formula	symmetry	system	method	remark	result
C₁₂H₁₄I₂N₂O₈	P-1, #2	(1-10) surface, from the bulk band edges	ML-r2SCAN+rVV10	-	ionization potential (IP) 6.37 eV
NaSbO3/La0.5Bi0.5Al0.25Sc0.75O3 on LSAT(001)	-	-	an ML model of a dielectric-dependent hybrid + SOC	this method failed a lab check	ΔE_v (NaSbO₃ relative to La₀.₅Bi₀.₅Al₀.₂₅Sc₀.₇₅O₃) -1.75 eV
graphite contact to 1L-WSSe (S side down)	-	-	ML-r2SCAN+rVV10	-	W_ad (unrelaxed) 0.33 J/m²
Zr₃In₂Se₅F₈	P2/c, #13	-	ML-HSE06 hybrid DFT	-	ion-clamped dielectric constant 5.18
In₀.₂₅Al₀.₇₅As₀.₁₂₅P₀.₈₇₅/GaAs₁₋ₓPₓ (x = 0.125) heterojunction (substrate: GaAs(001))	-	-	ML-HSE06 + SOC	this method failed a lab check	ΔE_v (In₀.₂₅Al₀.₇₅As₀.₁₂₅P₀.₈₇₅ relative to GaAs₀.₈₇₅P₀.₁₂₅) -0.74 eV
Cd(H₂VO₄)₂·2H₂O	P2₁/c, #14	-	ML-r2SCAN and r2SCAN+rVV10	-	total (electronic + ionic) dielectric constant 7.1
Zr₃Al/HfO₂, with 4.5 O/nm² at the interface	-	-	ML-r2SCAN meta-GGA	a learned potential made the glass	W_sep (unrelaxed) 3.52 J/m²
La₂ZnNiS₅	P2₁, #4	-	ML-r2SCAN+rVV10	-	shear modulus G 32.7 GPa
bilayer InGeSe₃	-	-	ML-r2SCAN+rVV10	this method failed a lab check	interlayer separation energy 0.256 J/m²
Pa₂TaFeO₉	P-1, #2	-	ML-r2SCAN meta-GGA	-	electron band mass 18.9 m_0
HoScPd	Pnma	(013) surface	ML-r2SCAN meta-GGA	-	work function 3.34 eV
TiGa₂Mo₂Au₄	F-43m, #216	Au vacancy migration, path: the easiest	ML-HSE06 on a learned potential's paths	-	activation energy for migration 0.67 eV
KₓNa₁₋ₓSbO₃ (x = 0.5)/PbZrₓSn₁₋ₓO₃ (x = 0.75) heterojunction (substrate: KNbO₃(001))	-	-	an ML model of a dielectric-dependent hybrid + SOC	this method failed a lab check	ΔE_v (K₀.₅Na₀.₅SbO₃ relative to PbZr₀.₇₅Sn₀.₂₅O₃) -1.21 eV
AlMoIrWO₉	Fm-3m, #225	-	ML-r2SCAN+U	-	predicted band gap E_g 0.78 eV
amorphous zirconium hafnium aluminum oxide (Zr₀.₄₇Hf₀.₃Al₀.₂₃O₁.₈₈₅)	-	-	ML-r2SCAN meta-GGA	a learned potential made the glass	static relative permittivity ε_r 19.1
Bi3Ba on amorphous HfO2 with 7 O/nm² between them	-	-	ML-r2SCAN meta-GGA	a learned potential made the glass	W_sep (unrelaxed) 2.79 J/m²
Tl(0001)/Sr-ended SrZrO₃(101)	-	-	ML-r2SCAN+rVV10 with HSE06 band edges	-	φ_Bn 2.11 eV
Zn3Pd2AuIn3	P-1	-	ML-r2SCAN meta-GGA	-	predicted band gap E_g 0.00 eV
amorphous SiO₂–HfO₂ dielectric stack whose gallium oxide interlayer contains 3.6×10¹⁴ cations per square centimetre	-	-	ML-r2SCAN meta-GGA	a learned potential made the glass; this method failed a lab check; the HfO2 is largely crystalline	threshold voltage shift ΔV_th 0.134 V
Sr₇Nb₆O₂₁	R-3, #148	pair of Nb_Sr and Sr_Nb antisite defects, charge: 0	ML-r2SCAN meta-GGA	-	site-exchange energy for two neighboring atoms 3.89 eV
Li2SrTe2	P4/nmm	-	ML-HSE06 with spin-orbit coupling	-	predicted band gap E_g 2.34 eV
TaBiAsPSO₁₂	Cc, #9	-	ML-HSE06 hybrid DFT	-	predicted band gap E_g 4.86 eV
Na₂AuPO₄	Pmn2₁, #31	-	ML-r2SCAN, without spin-orbit coupling, over all directions	-	electron band mass 0.67 m_0
Sc₆Nb₂C₇	P4₃32, #212	neutral Sc vacancy, scandium chemical potential at its upper limit	ML-r2SCAN meta-GGA	-	defect formation enthalpy ΔH_f 5.45 eV